Crystal, Method, Remark, n-type Schottky barrier height [eV]
single-layer PtTe₂/Nb (100) interface, ML-r²SCAN+rVV10 with HSE06 band edges, this method failed a lab check, 1.3
single-layer WSSe (Se side down)/NbSe₂ interface, ML-r²SCAN+rVV10 with HSE06 band edges, this method failed a lab check, 2.0
monolayer MoSSe (Se side down) on TaN(100), ML-r²SCAN+rVV10 with HSE06 band edges, this method failed a lab check, 0.5
monolayer ZrNCl on Cd(0001), ML-r²SCAN+rVV10 with HSE06 band edges, this method failed a lab check, 0.1
single-layer WSSe (Se side down)/Ta (111) interface, ML-r²SCAN+rVV10 with HSE06 band edges, this method failed a lab check, 0.7
monolayer BiOI on Ir(100), ML-r²SCAN+rVV10 with HSE06 band edges, this method failed a lab check, -0.3
monolayer ZrS2 on Cr(110), ML-r²SCAN+rVV10 with HSE06 band edges, this method failed a lab check, 0.6
single-layer h-BN/Cd (0001) interface, ML-r²SCAN+rVV10 with HSE06 band edges, this method failed a lab check, 2.4
single-layer MoS₂/Cu (110) interface, ML-r²SCAN+rVV10 with HSE06 band edges, this method failed a lab check, 0.5
single-layer Sb₂Te₃/Ti₂CCl₂ interface, ML-r²SCAN+rVV10 with HSE06 band edges, this method failed a lab check, 0.2
single-layer h-BN/NbN (100) interface, ML-r²SCAN+rVV10 with HSE06 band edges, this method failed a lab check, 1.3
single-layer BiOBr/Tl (101̄0) interface, ML-r²SCAN+rVV10 with HSE06 band edges, this method failed a lab check, -0.5